Machine-learning estimates.

## ZnGa2O4 in Imma, Cl on O's site, in the growth that favours it most
ML-r2SCAN with HSE06 band edges results
remark: further charges may be stable
defect formation energy at mid-gap: 1.03 eV

## cadmium scandium neptunium oxide (CdScNpO6) in P-31c, No. 163, O vacancy
ML-DD-RSH-CAM results
remark: further charges may be stable
(-/0) thermodynamic transition level above the valence band edge: 3.30 eV

## Ti-Hg-Pb-Zr compound Ti6Hg2PbZr3 in I4/mmm, No. 139, (100) surface
an ML model of the study of adsorption in HSE06 (starting from r2SCAN's structures) results
hybrid-DFT (HSE06) adsorption energy for *H: -1.29 eV

## amorphous As3Te7
ML-r2SCAN with HSE06's shift results
remark: a learned potential made the glass; this method failed a lab check
estimated Tauc gap energy ET: 0.64 eV

## La-Mg-Pd-Pt compound La8Mg24PdPt7 in P2/c, No. 13, (121) surface
an ML model of the study of adsorption in HSE06 (starting from r2SCAN's structures) results
hybrid-DFT (HSE06) adsorption energy for *H: -0.77 eV

## potassium niobium oxide (KNb3O8) in P21/c, No. 14, K/Nb site exchange, charge: 0
ML-r²SCAN results
site-exchange energy for two neighboring atoms: 3.79 eV

## Ba2SnSi2O8 in P4bm, No. 100, K-on-Ba substitution
ML-DD-RSH-CAM results
remark: further charges may be stable
(-/0) thermodynamic transition level above the valence band edge: 2.36 eV

## ScH2/AlN (10-10) Schottky contact
ML-r²SCAN results
interface energy: 1.76 J m-2

## strontium bismuth phosphide (Sr3BiP) in R-3m, No. 166
ML-r2SCAN+rVV10, quasi-harmonic to first order results
r2SCAN-calculated average linear thermal expansivity at room temperature: 11.9 ppm/°C

## NiZr/a-ZrO2, with 7 O/nm² at the interface
ML-r²SCAN results
remark: a learned potential made the glass; this method failed a lab check
effective metal work function: 3.69 eV

## Zn5O2(AsO4)2 in P1
ML-r²SCAN results
formation energy: -1.53 eV/atom

## a-SiO2/a-HfO2 (oxide layer: 75% Zr + 25% Yb)
ML-r²SCAN results
remark: a learned potential made the glass; this method failed a lab check; the HfO2 is largely crystalline
Vth change: -0.101 V